Surrogate-model predictions

alpha-alumina, In_Al–Si_Al complex / surrogate DFT-HSE06 / binding energy Eb (neutral defects, positive means attraction) 0.51 eV
gallium nitride (GaN), Hf_Ga–Zn_Ga complex / ML-estimated DFT-HSE06 / binding energy Eb (neutral defects, positive means attraction) 3.43 eV